Surrogate-model predictions

Compound  Functional  Work per unit area to separate the interface into two free surfaces [J/m^2]
Lu (0001)/V3B4 (001) interface  ML-r²SCAN+rVV10  3.93
AuSn (10-11)/CoSi (100) interface  ML-r²SCAN+rVV10  2.05